Neural-network predictions for real and hypothetical materials:

Mn5Si3 (space group P63/mcm, no. 193), (0001) slab
functional: ML-RPBE
DFT-RPBE adsorption energy E_ads of N: -0.5 eV

CoOBr bilayer
functional: ML-r2SCAN+rVV10
remark: this method failed a lab check
reversible work of separation per unit interface area: 0.26 J/m2

Y3ZrNb2W2 (space group Pm, no. 6)
functional: ML-r2SCAN, quasi-harmonic to first order
r²SCAN orientation-averaged coefficient of linear thermal expansion at 300 K: 7 10⁻⁶/K

fcc gold (110)/tetragonal Ga2AsP (112) [zincblende (110)]
functional: ML-r2SCAN+rVV10 with HSE06 band edges
remark: this method failed a lab check
Schottky barrier to the conduction band: 1.2 eV

Y4SeS2 (space group Cmcm, no. 63), (130) slab
functional: ML-r2SCAN+rVV10
vacuum work function: 2.8 eV

Gd3LiO6 (space group P-1, no. 2)
functional: ML-HSE
ion-clamped dielectric constant: 3.7

melt-quenched amorphous arsenic-antimony-selenium (41 at.% As, 4 at.% Sb and 55 at.% Se)
functional: ML-r2SCAN+D3
remark: a learned potential made the glass
ΔE_form: 0.0 eV per atom

Cu6Si (space group P21/m, no. 11)
functional: ML-r²SCAN
bulk resistivity at room temperature: 7 uOhm cm